Q: What does ML-DFT (r2SCAN) give for a dilute Bi solute in La [P63/mmc]?
A: The enthalpy of solution from the pure element is -2.14 eV.

Q: What does ML-DFT (r2SCAN) give for a Pd6Nb2H(1 1 0) slab [#225]?
A: The WF is 4.50 eV.

Q: What does ML-hybrid DFT (HSE06) give for an Ag3(SO4)F(2 1 1) slab [#215] (from the bulk band edges)?
A: The IP is 7.08 eV.

Q: What does ML-r2SCAN+rVV10 give for amorphous Si40B36Al24 oxide (remark: a learned potential made the glass)?
A: The ΔEf is -2.84 eV per atom.

Q: What does ML-DFT (r2SCAN) give for dilute-limit Sc incorporation in bcc Ca?
A: The enthalpy of solution from the pure element is 0.87 eV.

Q: What does ML-r2SCAN with HSE06's shift give for a-Ge12Sb11Se77 (remark: a learned potential made the glass; this method failed a lab check)?
A: The estimated Tauc gap is 1.52 eV.

Q: What does ML-r2SCAN+rVV10 give for a-B57N38H5 (at.%, 2.924 g/cm3) (remark: a learned potential made the glass)?
A: The ΔEf is -0.61 eV per atom.

Task: estimate the ML model of a dielectric-dependent hybrid with spin–orbit coupling result for the Sr0.5Pb0.5Zr0.75Ti0.25O3/CaSnO3 interface on a (001) GdScO3 substrate (remark: this method failed a lab check).
Answer: conduction band offset Ec(second layer) − Ec(first layer) -0.27 eV